Estimates, from a fitted model

For each compound: ML-estimated band gap energy [electron-volts]; ML-estimated Youngs modulus [gigapascals]
Li2SiTeO6 = 5.12 160
Cu0.4K0.6O2 = 1.72 31
SnAg3Br4Cl = 2.51 17
Sr2TiWO6 = 0.58 210
NaSnSbS4 (Pnnm, no. 58) = 1.95 33
Li2MnSe2O8 = 3.80 63
Na12Al2W3Se12S6 = 2.04 26
CePrSe3 (Pnma) = 1.12 77